Estimated by a model fitted to DFT

crystal & case & functional & binding energy (positive if they attract) (Fermi level at the conduction band's bottom) [eV] \\
\hline
monoclinic HfO2 & complex of P substituting for O and Ti substituting for Hf & surrogate HSE06 & -0.19 \\